compound; space group; theory; DOS effective mass m_d* of the conduction band [m_0]
triclinic Cr14H30CuF8O2S2; P-1, no. 2; ML-r2SCAN+rVV10; 8.0
rhombohedral AlZn3B6PO12; R3m, no. 160; ML-r²SCAN; 0.53
tetragonal MgLa2Te4; I-42d, no. 122; ML-r2SCAN+rVV10; 0.82
Bi3TiNbO9; I-4; ML-r²SCAN; 1.93
Gd2TiN3H; Aea2; ML-r²SCAN; 0.94
rhombohedral LuTmY6B8O24; R32, no. 155; ML-r²SCAN; 0.93
tetragonal AlInNa2S4; I-4, no. 82; ML-r2SCAN+rVV10; 0.32
orthorhombic OS; P2_12_12_1, no. 19; ML-r2SCAN+rVV10; 3.9
trigonal Se3TeIBr3Cl3; P3m1, no. 156; ML-r2SCAN+rVV10; 1.69
hexagonal Cd7Na8Sb7P; P-6c2, no. 188; ML-r²SCAN; 0.205
tetragonal La2TeSeCl2; P4/nmm, no. 129; ML-r2SCAN+rVV10; 0.50
trigonal lithium barium orthosilicate (Li2BaSiO4); P3_121, no. 152; ML-r²SCAN; 0.61
triclinic Tl4Nd3CeBa8S16; P-1, no. 2; ML-r2SCAN+rVV10; 2.12
orthorhombic NiSmKO3; Cmcm, no. 63; ML-r2SCAN+U; 9.2
Ge3SeS2; P21/m; ML-r2SCAN+rVV10; 0.56
orthorhombic CdMgK2Sb2; Pmc2_1, no. 26; ML-r2SCAN+rVV10; 0.134
tetragonal K4Rb4FeH24Ir3; I4/mmm, no. 139; ML-r²SCAN; 5.8
triclinic PuRb2Cl6; P-1, no. 2; ML-r2SCAN+rVV10; 10.3
La2Pb3O9; P-1; ML-r²SCAN; 0.40
orthorhombic ZnAsF7; Imma, no. 74; ML-r²SCAN; 0.86
TiAs4H8N2O13; R3; ML-r2SCAN+rVV10; 17.0
monoclinic zinc silicon phosphide (ZnSiP2); C2/c, no. 15; ML-r²SCAN; 0.52
Ge5H14C22N2O6; P-1; ML-r2SCAN+rVV10; 5.1
tetragonal In4GaAgS8; P-42m, no. 111; ML-r²SCAN; 0.212